crystal  space group  functional  electron mass (along c) [m_e]
CuNiO4Si  Imma  ML-r²SCAN+U  10
Co2Ni3O30Ta5Ti5  C2/m  ML-r²SCAN+U  5
Ca3P2S8  P-3m1  ML-r²SCAN+rVV10  1.0
LaMg3Sb3  R-3  ML-r²SCAN+rVV10  1.8